Estimates, from a fitted model

# ML-estimated band gap [eV]; ML-estimated volume per atom [Å^3]; ML-estimated Debye temperature Θ_D [K]
InPS2: 1.81, 22.8, 210
K2Al2SiS6: 3.98, 24.7, 270
orthorhombic Cs2Hg3(SnSe4)2 (Aea2): 1.87, 32.7, 130
YCe4Ta2S8N3: 1.26, 19.89, 300
FePRuO6: 1.33, 11.04, 480
La2Cd4Ge4O15: 3.70, 13.94, 340
Y0.4Tb0.6VO4: 3.54, 13.50, 430
ZnHg3(TeBr2)2: 2.29, 31.6, 120
Ce0.8La1.2Br3N: 2.78, 27.4, 200
Ba2SnSe2S2: 2.25, 30.6, 180
KBa4(TlN2)3: 1.03, 22.0, 210
AlAs0.61Sb0.39: 1.70, 25.0, 340
In8S15Pb3: 1.58, 22.4, 240
NaCeGa4Se6.4S1.6: 2.24, 24.9, 220
Sr0.99Eu0.01Gd4O7: 5.35, 14.95, 380
cubic Cs1.95K0.05Te (Fm-3m): 3.35, 52.2, 100
BaPd(TeO3)2: 2.23, 17.19, 220
ordered BeGe0.5Sn0.5As2: 1.25, 20.7, 370
CsPr2AgSe4: 1.71, 29.8, 190
Sc7C2Cl13: 1.65, 22.4, 300
orthorhombic CuEr2O4 (Pnma): 1.75, 12.15, 370
Nb0.5Hf0.43N0.5O1.57: 2.33, 11.59, 470
La3Mo(ClO2)3: 3.36, 16.37, 320
TiCo0.44Ni0.56O3: 2.27, 10.24, 570